Estimates for ideal, clean interfaces

{"compound": "MoSe₂(0001)/Xe(111)", "method": "surrogate r²SCAN+rVV10", "interface separation energy [J/m²]": 0.16}